Estimated by a model fitted to DFT

Crystal & Functional & Remark & Result \\
\hline
iron platinum (100) on nickel antimonide (10-10) & ML-estimated r2SCAN+rVV10 & - & separation work 2.56 J m⁻² \\
MgAl₂Se₄(0001) on yttrium niobate (22-1) & ML-estimated r2SCAN+rVV10 & - & separation work 0.36 J m⁻² \\
P21/c Pt5Se4(001) on Pm-3m YbHg(110) & ML-estimated r2SCAN+rVV10 & - & separation work 2.37 J m⁻² \\
iron rhodium (111) on gallium germanium telluride (0001) & ML-estimated r2SCAN+rVV10 & this method failed a lab check: work of separation & separation work 1.01 J m⁻² \\
copper dialuminide (211) on indium phosphide (110) & ML-estimated r2SCAN+rVV10 & this method failed a lab check: work of separation & separation work 1.28 J m⁻² \\
Nb₃Te(100) on calcium hydride bromide (001) & ML-estimated r2SCAN+rVV10 & this method failed a lab check: work of separation & separation work 0.44 J m⁻² \\
platinum silicide (011) on palladium monotelluride (10-10) & ML-estimated r2SCAN+rVV10 & - & separation work 1.58 J m⁻² \\
silicon(111) on silver thiophosphate (010) & ML-estimated r2SCAN+rVV10 & - & separation work 1.62 J m⁻² \\
Fm-3m AcH2(111) on Imm2 Cu2SnTe3(101) & ML-estimated r2SCAN+rVV10 & - & separation work 1.43 J m⁻² \\
indium(101)/vanadium nitride (110) & ML-estimated r2SCAN+rVV10 & this method has passed no lab check, and failed one on pairs that react & ideal work of separation (W_sep) 1.87 J m⁻² \\
aluminum(111) on YPd₃(111) & ML-estimated r2SCAN+rVV10 & - & separation work 3.38 J m⁻² \\
P63/mmc Nb2AlC(0001) on Pm-3m Cu3Au(100) & ML-estimated r2SCAN+rVV10 & - & separation work 4.55 J m⁻² \\
ZrNi₃(10-11) on chromium(110) & ML-estimated r2SCAN+rVV10 & - & separation work 4.6 J m⁻² \\
trititanium aluminide (10-10) on indium monotelluride (110) & ML-estimated r2SCAN+rVV10 & - & separation work 2.3 J m⁻² \\
discandium carbide (0001) on ScPt₃(110) & ML-estimated r2SCAN+rVV10 & - & separation work 4.52 J m⁻² \\
CaSnF₆(01-12) on Al₆Ge₅(10-11) & ML-estimated r2SCAN+rVV10 & - & separation work 1.02 J m⁻² \\